Estimates for ideal, clean interfaces

Crystal	Method	Remark	Work of separation [J/m²]
LaPb3 (100) grown on Sr3SiO (010)	estimated r2SCAN+rVV10	this method failed a lab check: work of separation	1.2